# Estimates from a network trained on simulations for materials that may not exist (not calculations)

Al on Zn's site in BaZnP2O7 (P-1) was studied in ML-r²SCAN with HSE06 band edges (remark: further charges may be stable), where its charge-state transition level (1+/0) referenced to the VBM equals 5.6 eV.
Within ML-r²SCAN+rVV10 with HSE06 band edges, the Cl(Te) defect in ordered CaTe0.5Se0.5 (P4/mmm) (remark: further charges may be stable) is found to have a charge-state transition level (1+/0) referenced to the VBM of 2.4 eV.
The v(O) defect in Al6 Au1 Ga1 La8 O24 (P-1) was studied in ML-HSE06 (remark: further charges may be stable), where its charge-state transition level (1+/0) referenced to the VBM equals 1.8 eV.
The F(O) defect in As2 O9 Zn4 (P21/c) was studied in ML-HSE06 (remark: further charges may be stable), where its charge-state transition level (1+/0) referenced to the VBM equals 3.7 eV.
Within ML-r²SCAN+rVV10 with HSE06 band edges, the Se(Be) defect in Be1 Mg1 Se2 (Pna21) (remark: further charges may be stable) is found to have a charge-state transition level (1+/0) referenced to the VBM of 0.9 eV.
Within ML-r²SCAN with HSE06 band edges, the Al(Mg) defect in spinel MgSc2S4 (remark: further charges may be stable) is found to have a charge-state transition level (1+/0) referenced to the VBM of 2.6 eV.
The v(N) defect in N4 Sr4 Ti1 (P-1) was studied in ML-DD-RSH-CAM (remark: further charges may be stable), where its charge-state transition level (1+/0) referenced to the VBM equals 2.3 eV.
Within ML-r²SCAN with HSE06 band edges, the v(B) defect in B1 Ge1 Li1 O4 (I-4) (remark: further charges may be stable) is found to have a charge-state transition level (1+/0) referenced to the VBM of 2.4 eV.